Approximate values from a learned model for possibly hypothetical materials (not first-principles results):

At the ML-r2SCAN level, Sc2Cu8Au [C2/m] shows an estimated band gap of 0.0 eV.
According to ML-r2SCAN, Zn2ScZr2 [R-3m, #166] has an estimated band gap of 0.0 eV.